According to ML-r2SCAN, amorphous Y34Al21Sb8Se37 (remark: a learned potential made the glass) has an ε<sub>s</sub> of 17.7. At the ML-r2SCAN level, amorphous Hf54Ni34Ge12 oxide (remark: a learned potential made the glass) shows an ε<sub>s</sub> of 16.2. According to ML-r²SCAN+rVV10, monoclinic molybdenum dioxide (100) on rutile ruthenium dioxide (101) (remark: this method failed a lab check) has a work of separation W<sub>sep</sub> of 3.18 J/m². According to ML-r2SCAN, Li2GeO3 (Cmc21) (at 300 K) has a lattice thermal conductivity κ<sub>pure</sub> of isotopically pure material of 12.8 W/m·K. According to ML-HSE06+SOC, the junction between Zn<sub>x</sub>Cd<sub>1−x</sub>Se (x = 0.25) and Zn<sub>0.625</sub>Cd<sub>0.375</sub>S<sub>0.5</sub>Te<sub>0.5</sub> grown on ZnTe(001) (remark: this method failed a lab check) has a VBO (Zn<sub>0.25</sub>Cd<sub>0.75</sub>Se relative to Zn<sub>0.625</sub>Cd<sub>0.375</sub>S<sub>0.5</sub>Te<sub>0.5</sub>) of -0.40 eV. According to ML-r2SCAN, ZrZn<sub>2</sub>F<sub>8</sub> (C2/m, no. 12) has an electron band mass of 0.96 m_0. At the ML-r2SCAN level, Zn<sub>5</sub>Cu<sub>6</sub>Ir (Immm, no. 71) shows a plasma frequency of 5.34 eV. According to ML-r²SCAN+rVV10, amorphous Hf59Fe34La7 oxide (remark: a learned potential made the glass) has a ρ of 8.07 g/cc. At the ML-HSE06 level, PbSc2Se4 (Pnma) shows an electronic dielectric constant of 9.2. According to ML-r2SCAN, PuIn<sub>3</sub>Rb<sub>2</sub>O<sub>6</sub> (C2/m, no. 12) has a hole effective mass of 2.94 m_0. At the ML-HSE06 level, the (11-23) surface of Ba3Fe4Co8O21 (P-31c) (from the bulk band edges) shows an ionization potential (IP) of 6.05 eV. At the ML-r2SCAN level, RhOCl (P6<sub>3</sub>mc, no. 186) shows a clamped-ion permittivity ε<sub>∞</sub> computed with the r2SCAN functional of 7.17. According to ML-r2SCAN, a Co<sub>12</sub>Nb<sub>8</sub>C<sub>5</sub>(001) slab (Pmmm, no. 47) has a γ<sub>surf</sub> of 2.49 J/m². According to ML-r2SCAN, HfSnO4 (I41/a) has an average linear thermal expansion coefficient at 300 K of 6.8 ×10⁻⁶ K⁻¹. According to ML-r²SCAN with HSE06 band edges, nickel at the gold position (Ni<sub>Au</sub>) in AuOF (R-3, no. 148) (remark: further charges may be stable) has a trap level E<sub>t</sub> − E<sub>v</sub> (+1/0) of 0.71 eV. At the ML-r2SCAN level, Ti2Ni3Ge (P21/m) shows a formation energy of -0.49 eV/atom.